1. KRb14Ge7HCl30 (space group P-1): ML-r2SCAN+rVV10 (remark: without LO-TO splitting) highest-frequency Γ mode without LO–TO splitting 596 1/cm